crystal	theory	remark	result
a-Si$_{17}$Ta$_{9.8}$La$_{5.9}$O$_{67.3}$	ML-HSE06	a learned potential made the glass	estimated gap with tail states 5.26 eV
a-Si$_{22.3}$Y$_{9.5}$La$_{2.5}$Ti$_{1.1}$O$_{64.7}$	ML-r2SCAN	a learned potential made the glass	estimated gap with tail states 3.93 eV
amorphous Sb28Se58Te14	ML-HSE06	a learned potential made the glass	estimated electronic gap not counting tail states 1.34 eV
amorphous arsenic-antimony-sulfur (22 at.% As, 25 at.% Sb and 53 at.% S)	ML-r²SCAN+D3	a learned potential made the glass	estimated electronic gap not counting tail states 1.78 eV
amorphous Ti82Si18 oxide	ML-r2SCAN	a learned potential made the glass	estimated gap with tail states 2.82 eV
a-Mg$_{16}$Si$_{13.4}$Sr$_{13.9}$O$_{56.7}$	ML-HSE06	a learned potential made the glass	estimated gap with tail states 5.05 eV
amorphous germanium-arsenic-tellurium (12 at.% Ge, 57 at.% As and 31 at.% Te)	ML-r²SCAN+D3	a learned potential made the glass	estimated electronic gap not counting tail states 1.13 eV
a-Si$_{23.4}$Al$_{9.8}$Ti$_{1.7}$O$_{65}$	ML-HSE06	a learned potential made the glass	estimated gap with tail states 4.79 eV
amorphous Se48La46Al6 oxynitride with 21% N	ML-HSE06	a learned potential made the glass	estimated gap with tail states 3.78 eV
amorphous Sb56Al44 oxide	ML-r2SCAN	a learned potential made the glass	estimated gap with tail states 2.75 eV
amorphous La71Sb19Y10 oxide	ML-HSE06	a learned potential made the glass	estimated gap with tail states 4.49 eV
amorphous germanium-arsenic-sulfur (34 at.% Ge, 15 at.% As and 51 at.% S)	ML-r²SCAN+D3	a learned potential made the glass	estimated electronic gap not counting tail states 1.81 eV
a-Al$_{12.8}$Si$_{11.3}$Zr$_{9.6}$Ti$_{1.8}$O$_{64.5}$	ML-HSE06	a learned potential made the glass	estimated gap with tail states 4.87 eV
amorphous germanium-silicon-sulfur (39 at.% Ge, 18 at.% Si and 43 at.% S)	ML-HSE06	a learned potential made the glass	estimated electronic gap not counting tail states 2.00 eV
amorphous silicon-arsenic-antimony-selenium (4 at.% Si, 29 at.% As, 6 at.% Sb and 61 at.% Se)	ML-HSE06	a learned potential made the glass	estimated electronic gap not counting tail states 2.22 eV
a-Ge$_{20.8}$Al$_{19.2}$O$_{39}$N$_{21}$	ML-HSE06	a learned potential made the glass	estimated gap with tail states 3.70 eV